# Estimates from a network trained on simulations (not first-principles results)

La16Ta16Fe7Ir (space group P4/mmm) was studied in ML-r²SCAN, where its vibrational free energy (600 K) equals -217 meV/atom.
OsGaAl (space group P4/nmm) was studied in ML-r²SCAN, where its vibrational free energy (600 K) equals -112 meV/atom.
MgTcCl6 (space group R-3) was studied in ML-r2SCAN+U, where its vibrational free energy (600 K) equals -138 meV/atom.
NaYbSiS4 (space group P21) was studied in ML-r²SCAN, where its vibrational free energy (600 K) equals -135 meV/atom.
CaLa2O4 (space group Pnma) was studied in ML-r²SCAN, where its vibrational free energy (600 K) equals -103 meV/atom.
Within ML-r²SCAN, MnPb2NF5 (space group P21/c) is found to have a vibrational free energy (600 K) of -137 meV/atom.
Within ML-r2SCAN+U, NiGeF4 (space group Pmn21) is found to have a vibrational free energy (600 K) of -101 meV/atom.
Ba4TaH6NO12 (space group P2/c) was studied in ML-r²SCAN, where its vibrational free energy (600 K) equals 2 meV/atom.
Within ML-r²SCAN, CuAg (space group P4/mmm) is found to have a vibrational free energy (600 K) of -195 meV/atom.
Within ML-r²SCAN, Na2BeSiSe4 (space group I-4) is found to have a vibrational free energy (600 K) of -148 meV/atom.
Ba3Ga3SbSi2O14 (space group P-1) was studied in ML-r²SCAN, where its vibrational free energy (600 K) equals -46 meV/atom.
InSc7O12 (space group C2) was studied in ML-r²SCAN, where its vibrational free energy (600 K) equals -30 meV/atom.
KLi2BS3 (space group Pnma) was studied in ML-r²SCAN, where its vibrational free energy (600 K) equals -100 meV/atom.
Within ML-r2SCAN+rVV10, InAu2Br7F6 (space group C2/m) is found to have a vibrational free energy (600 K) of -173 meV/atom.
SrAs2O6 (space group C2/c) was studied in ML-r²SCAN, where its vibrational free energy (600 K) equals -40 meV/atom.
Within ML-r²SCAN, VZnC (space group P-3) is found to have a vibrational free energy (600 K) of -59 meV/atom.
Within ML-r²SCAN, ordered Ba0.8Sr0.2ZrO3 (space group R-3m) is found to have a vibrational free energy (600 K) of -92 meV/atom.
Within ML-r²SCAN, Rb2NiAs2 (space group Cmcm) is found to have a vibrational free energy (600 K) of -224 meV/atom.
Within ML-r²SCAN, BaMgV4N8 (space group P-31m) is found to have a vibrational free energy (600 K) of -25 meV/atom.
AsAu2C4O4F13 (space group Cmcm) was studied in ML-r2SCAN+rVV10, where its vibrational free energy (600 K) equals -45 meV/atom.
Within ML-r²SCAN, Li4In7Sn9Pt (space group I4) is found to have a vibrational free energy (600 K) of -225 meV/atom.
Within ML-r²SCAN, Ca2Cu2PtS5 (space group C2/m) is found to have a vibrational free energy (600 K) of -142 meV/atom.
Within ML-r²SCAN, Na4Ga3Ge3O12Br (space group P-43n) is found to have a vibrational free energy (600 K) of -64 meV/atom.
Ca2MgSbAs (space group Cmc21) was studied in ML-r2SCAN+rVV10, where its vibrational free energy (600 K) equals -163 meV/atom.
CsFeS2 (space group C2/c) was studied in ML-r2SCAN+rVV10, where its vibrational free energy (600 K) equals -172 meV/atom.
Ba3La2YAgSe8 (space group R-3c) was studied in ML-r2SCAN+rVV10, where its vibrational free energy (600 K) equals -227 meV/atom.
Within ML-r²SCAN, Be2Cr3InGaSe9 (space group P1) is found to have a vibrational free energy (600 K) of -138 meV/atom.
C8H16CuN8Pt (space group P-1) was studied in ML-r²SCAN, where its vibrational free energy (600 K) equals 139 meV/atom.
Within ML-r²SCAN, Ac(SeO3)Cl (space group Pnma) is found to have a vibrational free energy (600 K) of -112 meV/atom.
Within ML-r²SCAN, Ca2InAsO6 (space group P21/c) is found to have a vibrational free energy (600 K) of -44 meV/atom.
Sn3ZrNb2O9 (space group P-6m2) was studied in ML-r²SCAN, where its vibrational free energy (600 K) equals -77 meV/atom.
YIn2SnSe7 (space group Pnnm) was studied in ML-r2SCAN+rVV10, where its vibrational free energy (600 K) equals -201 meV/atom.